Throughout this document, values are a machine-learned model's estimates of what the named functional would produce, not calculations or measurements. Some random noise has been added.

This section concerns Ge (Fd-3m) with the In_Ge substitutional defect sitting right next to a single La atom replacing Ge (remark: all defects neutral), whose defect-defect binding energy in estimated HSE06 is 0.82 eV.
Our estimated r2SCAN estimate of the work of separation for Tl(0001) on molybdenum disilicide-type MoSi2(101) with F at a coverage of 1.11 ML trapped beneath the film (remark: not checked against measurements) is 0.18 J/m².
In the estimated r2SCAN description of the amorphous La0.9Ga0.1O1.5/SiGe(001) interface with substitutional S (remark: an idealized interface; a learned potential made the glass), the interfacial segregation energy is -2.41 eV.
The estimated r2SCAN+rVV10 data give the separation energy per unit area (after relaxation, impurity kept on the side that minimizes the energy) for Au(111) deposited over S impurities at 4.5e14 cm⁻² on TaSi2(10-11) (C40 structure) (remark: this method has passed no lab check, and failed one on pairs that react) as 0.8 J/m2.
Evaluating the binding energy (drop in energy from two distant neutral defects to one neutral pair) for Al2O3 (R-3c) with an interstitial Ru atom sitting right next to substitutional Sc on the Al site with estimated HSE06 gives about 1.1 eV.
The short answer is that the estimated r2SCAN+rVV10 work of separation after relaxation for an overlayer of Fe(110) on WO3(001) (monoclinic tungsten trioxide structure) with O at a coverage of 0.44 ML at the buried interface (remark: this method failed a lab check: a work of adhesion's change between two substrates) is about 1.0 J/m².
Density functional theory with estimated r2SCAN puts the energy of segregation (dopant at the optimal interface site minus dopant in the semiconductor) for the Hf5Si3/Ge(110) interface with one Cu atom in an interstitial position (remark: an idealized interface) at about -1.5 eV.
For reference, the estimated r2SCAN energy of segregation (dopant at the optimal interface site minus dopant in the semiconductor) for the Zr2Si (relaxed from COD 2310931)/Ge(001) heterointerface hosting Fe at an interstitial site (remark: an idealized interface) is -3.0 eV.
The estimated HSE06 data give the defect binding energy (pair and separate parts all uncharged, positive means bound) for the nearest-neighbour pair of a single Au interstitial and a single Hf atom replacing Ge in SiGe, ordered as zinc blende (the real alloy is random) as 3.1 eV.
Q: What is the estimated HSE06 pair binding energy (neutral charge states, negative if unbound) for the first-neighbour pair formed by substitutional Te on the O site and one Pd atom in an interstitial position in Al2O3 (R-3c)? A: 1.08 eV.
For the pair stabilization energy (energy saved by combining two neutral defects into a neutral complex) of an extra Zr atom between lattice sites directly beside the O interstitial in TiO2 (P42/mnm), estimated HSE06 yields 2.69 eV.
Result for the W(110)/TaN(001) (rock salt structure) stack with 9.4 atoms/nm² of S between the layers (remark: this method has passed no lab check, and failed one on pairs that react), estimated r2SCAN+rVV10 level, work of adhesion (energy per area to part the interface into relaxed surfaces, leaving the impurity where the energy is lower): 1.2 J/m2.
The binding energy of the added interstitial that estimated HSE06 assigns to an interstitial vanadium atom added to a monovacancy with two Ga substituted in its first shell in Ge (Fd-3m) (remark: all defects neutral) is about 2.6 eV.
Estimated work of adhesion (energy per area to part the interface into relaxed surfaces, leaving the impurity where the energy is lower) for Y2SiO5(-111) (X2 oxyorthosilicate structure) covered first with 1.2e15 atoms/cm² of Cl and then with W(110) (remark: this method failed a lab check: a work of adhesion's change between two substrates) (estimated r2SCAN+rVV10): 0.9 J/m².
As for the nearest-neighbour pair of one Bi atom in place of a host Ge atom and Bi occupying one Ge site in SiGe (F-43m), the neutral complex binding energy with estimated HSE06 comes out at 0.5 eV.
In the case of a single Hf interstitial at the plane of contact between Zr2Ni and SiGe(001) (remark: an idealized interface), the energy of segregation (dopant at the optimal interface site minus dopant in the semiconductor) from estimated r2SCAN is about -2.13 eV.
As for Ba occupying one Ge site and Mg at a site normally held by Ge on neighbouring sites in SiGe, ordered as zinc blende (the real alloy is random), the pair binding energy (neutral charge states, negative if unbound) with estimated HSE06 comes out at about 2.45 eV.
